Estimated by a model fitted to DFT

We ran ML-predicted HSE06 on a nearest-neighbor pair of a H atom at an interstitial site and a Be atom occupying a Hf site in monoclinic HfO2 (P21/c) and found that its neutral-state association energy is 5.19 eV.